# Learned estimates of DFT results (not simulated directly)

[ML-r2SCAN with HSE06's shift] a-Ge14As17Sb27Se42 (at.%) (remark: a learned potential made the glass; this method failed a lab check): predicted optical gap E_opt from Tauc extrapolation = 0.92 eV
[ML-r2SCAN with HSE06's shift] a-La0.5Zr0.5O0.73N0.68 (remark: a learned potential made the glass; this method failed a lab check): predicted optical gap E_opt from Tauc extrapolation = 2.98 eV
[ML-r2SCAN with HSE06's shift] a-Pb28Te72 (at.%) (remark: a learned potential made the glass; this method failed a lab check): predicted optical gap E_opt from Tauc extrapolation = 0.68 eV
[ML-r2SCAN with HSE06's shift] a-B0.37Al0.32Ti0.31O0.79N0.57 (remark: a learned potential made the glass; this method failed a lab check): predicted optical gap E_opt from Tauc extrapolation = 3.43 eV
[ML-r2SCAN with HSE06's shift] a-ZrO2–Ga2O3 (87 mol% ZrO2, 13 mol% Ga2O3) (remark: a learned potential made the glass; this method failed a lab check): predicted optical gap E_opt from Tauc extrapolation = 5.11 eV
[ML-r2SCAN with HSE06's shift] a-ZrO2–TiO2 (76 mol% ZrO2, 24 mol% TiO2) (remark: a learned potential made the glass; this method failed a lab check): predicted optical gap E_opt from Tauc extrapolation = 4.40 eV
[ML-r2SCAN with HSE06's shift] amorphous La60Hf21Ag19 oxide (remark: a learned potential made the glass; this method failed a lab check): predicted optical gap E_opt from Tauc extrapolation = 4.00 eV
[ML-r2SCAN with HSE06's shift] amorphous Te51As25Se17S7 (remark: a learned potential made the glass; this method failed a lab check): predicted optical gap E_opt from Tauc extrapolation = 0.79 eV
[ML-r2SCAN with HSE06's shift] a-(TiO2)0.758(Al2O3)0.137(Y2O3)0.106 (remark: a learned potential made the glass; this method failed a lab check): predicted optical gap E_opt from Tauc extrapolation = 4.22 eV
[ML-r2SCAN with HSE06's shift] a-(Bi2O3)0.393(SiO2)0.571(P2O5)0.036 (remark: a learned potential made the glass; this method failed a lab check): predicted optical gap E_opt from Tauc extrapolation = 4.01 eV
[ML-r2SCAN with HSE06's shift] a-Ge11Se65S24 (at.%) (remark: a learned potential made the glass; this method failed a lab check): predicted optical gap E_opt from Tauc extrapolation = 1.76 eV
[ML-r2SCAN with HSE06's shift] a-Si50P19Se31 (at.%) (remark: a learned potential made the glass; this method failed a lab check): predicted optical gap E_opt from Tauc extrapolation = 1.61 eV
[ML-r2SCAN with HSE06's shift] amorphous Ta29Hf71 (remark: a learned potential made the glass; this method failed a lab check): predicted optical gap E_opt from Tauc extrapolation = 2.66 eV
[ML-r2SCAN with HSE06's shift] a-Ga14Ge29Te57 (at.%) (remark: a learned potential made the glass; this method failed a lab check): predicted optical gap E_opt from Tauc extrapolation = 0.55 eV
[ML-r2SCAN with HSE06's shift] a-Na2O–TiO2 (92.3 mol% Na2O, 7.7 mol% TiO2) (remark: a learned potential made the glass; this method failed a lab check): predicted optical gap E_opt from Tauc extrapolation = 2.97 eV
[ML-r2SCAN with HSE06's shift] a-(In2O3)0.346(SnO2)0.529(Al2O3)0.125 (remark: a learned potential made the glass; this method failed a lab check): predicted optical gap E_opt from Tauc extrapolation = 2.40 eV
[ML-r2SCAN with HSE06's shift] a-Ta2O5–La2O3 (89 mol% Ta2O5, 11 mol% La2O3) (remark: a learned potential made the glass; this method failed a lab check): predicted optical gap E_opt from Tauc extrapolation = 4.70 eV
[ML-r2SCAN with HSE06's shift] Ga0.56Sn0.22W0.16Mg0.06O1.82 glass (remark: a learned potential made the glass; this method failed a lab check): predicted optical gap E_opt from Tauc extrapolation = 3.83 eV
[ML-r2SCAN with HSE06's shift] amorphous Al76Y14Si10 oxide (remark: a learned potential made the glass; this method failed a lab check): predicted optical gap E_opt from Tauc extrapolation = 5.96 eV
[ML-r2SCAN with HSE06's shift] amorphous P oxynitride with 79% N (remark: a learned potential made the glass; this method failed a lab check): predicted optical gap E_opt from Tauc extrapolation = 5.18 eV
[ML-r2SCAN with HSE06's shift] a-(B2O3)0.46(SiO2)0.54 (remark: a learned potential made the glass; this method failed a lab check): predicted optical gap E_opt from Tauc extrapolation = 8.16 eV
[ML-r2SCAN with HSE06's shift] 72BaO·28TiO2 glass (remark: a learned potential made the glass; this method failed a lab check): predicted optical gap E_opt from Tauc extrapolation = 4.41 eV
[ML-r2SCAN with HSE06's shift] amorphous La77Zr23 oxynitride with 48% N (remark: a learned potential made the glass; this method failed a lab check): predicted optical gap E_opt from Tauc extrapolation = 2.80 eV
[ML-r2SCAN with HSE06's shift] a-(SnO2)0.787(Ga2O3)0.077(ZnO)0.12(In2O3)0.016 (remark: a learned potential made the glass; this method failed a lab check): predicted optical gap E_opt from Tauc extrapolation = 2.25 eV